Machine-learning estimates, not calculations

hexagonal lanthana, Ti(La)-Zr(La) by ML-estimated HSE06 => binding energy (positive if they attract) (between neutral defects) 0.67 eV
theta-aluminum oxide, In(Al)-N(O) by surrogate HSE06 (remark: shallow levels aren't counted) => transition level below conduction band (0/-1) 4 eV
alpha-quartz silica, Sn(Si)-Zn(Si) by ML-HSE06 (remark: shallow levels aren't counted) => transition level below conduction band (+1/0) 7.44 eV
germanium, O(Ge)-Mn(i) by ML-estimated HSE06 => binding energy (positive if they attract) (O_Ge(-1) + Mn_i(0) → O_Ge–Mn_i(-1)) 2.07 eV
rhombohedral LAO in R-3c, rhombohedral, Sn(Al)-V(O) by ML-predicted HSE06 => binding energy (positive if they attract) (Fermi level at mid-gap) -0.29 eV
monoclinic hafnia in P21/c, monoclinic, complex of a sulfur atom occupying an oxygen lattice site and a vanadium interstitial defect by surrogate HSE06 => binding energy (positive if they attract) (between neutral defects) 0.5 eV
romarchite (tin monoxide), F(O)-Cl(i) by ML-predicted HSE06 (remark: shallow levels aren't counted) => transition level above valence band (+2/0) 0.11 eV
silicon, complex of a sodium interstitial defect and a vanadium interstitial defect by ML-HSE06 => binding energy (positive if they attract) (between neutral defects) 0.57 eV
bixbyite indium(III) oxide in Ia-3, cubic, I(i) diffusion, charge state +1 by surrogate r2SCAN => migration barrier 1.14 eV
monoclinic gallium(III) oxide, W(Ga)-Li(i) by ML-HSE06 (remark: shallow levels aren't counted) => transition level below conduction band (+3/+2) 2.13 eV
wurtzite AlN in P63mc, C on N's site next to Se on N's site by ML-predicted HSE06 => binding energy (positive if they attract) (Fermi level at the conduction band's bottom) 0.38 eV
2H-WSe2 in P63/mmc, Re on W's site next to Zn on W's site by surrogate HSE06 => binding energy (positive if they attract) (Fermi level at the valence band's top) 0.28 eV
cadmium telluride, Ag(Cd)-As(Te) by ML-predicted HSE06 => binding energy (positive if they attract) (between neutral defects) 0.64 eV
monoclinic zirconium dioxide, La(Zr)-W(Zr) by ML-estimated HSE06 (remark: shallow levels aren't counted) => transition level below conduction band (-1/-2) 0.25 eV
sinoite (disilicon dinitride oxide), C(Si)-H(i) by ML-predicted HSE06 => binding energy (positive if they attract) (C_Si(-2) + H_i(-1) → C_Si–H_i(-3)) -0.03 eV
4H-silicon carbide, B(C)-Se(Si) by surrogate HSE06 => binding energy (positive if they attract) (B_C(-1) + Se_Si(+1) → B_C–Se_Si(0)) 1.52 eV